formula  symmetry  method  remark  result
strontium scandium sulfide (Sr2ScS3)  P-3m1, No. 164  ML-DFT (r2SCAN)  -  room-temperature resistivity 48 uOhm cm
In0.75Al0.25As0.9375P0.0625/In0.125Al0.875As0.125P0.0625Sb0.8125 heterojunction, strained to GaSb (001)  -  ML-HSE06+SOC  this method failed a lab check  VBO (first layer − the second layer) -0.2 eV
IrC  Pnma  ML-DFT (r2SCAN)  -  ΔEf 0.2 eV per atom
BeS (110)/AlN (10-10) interface  -  ML-r2SCAN+rVV10  this method failed a lab check  work of separation (WoS) 1.2 J m-2